Estimates for ideal, clean interfaces

film of cubic CdSe(110) on NaBr(100) | ML-r2SCAN+rVV10 | work of separation (WoS) 0.3 J m-2
CuAu(101) on PtSi(111) (MnP structure) | ML-r2SCAN+rVV10 (remark: this method has passed no lab check, and failed one on pairs that react) | interfacial cleavage energy 2.3 J m-2
P4/nmm CuMnAs(001) on Fm-3m LaMg3(100) | ML-r2SCAN+rVV10 | work of separation (WoS) 2.6 J m-2
Pm-3m LuMg(100) on R-3m NaInSe2(11-20) | ML-r2SCAN+rVV10 (remark: this method failed a lab check: work of separation) | work of separation (WoS) 2.6 J m-2
film of V3B2(100) on PdSi(011) | ML-r2SCAN+rVV10 | work of separation (WoS) 4.4 J m-2
LiAlO2(100) (γ-LiAlO2 structure)/Bi(0001) interface | ML-r2SCAN+rVV10 (remark: this method failed a lab check: a work of adhesion's change between two substrates) | interfacial cleavage energy 0.3 J m-2
film of Hf(10-11) on ZrS2(0001) | ML-r2SCAN+rVV10 (remark: this method failed a lab check: work of separation) | work of separation (WoS) 2.3 J m-2
film of V3Sn(100) on Ta3Al2C(100) | ML-r2SCAN+rVV10 | work of separation (WoS) 4.8 J m-2
film of InGaP2(112) [zincblende (110)] on LaScO3(100) | ML-r2SCAN+rVV10 | work of separation (WoS) 1.4 J m-2
film of PrHg(100) on TiAl3(101) | ML-r2SCAN+rVV10 | work of separation (WoS) 2.8 J m-2
film of CaAl4O7(100) on TmN(100) | ML-r2SCAN+rVV10 | work of separation (WoS) 0.9 J m-2
CaO(110) (rock salt structure)/Pb(001) interface | ML-r2SCAN+rVV10 (remark: this method failed a lab check: a work of adhesion's change between two substrates) | interfacial cleavage energy 0.9 J m-2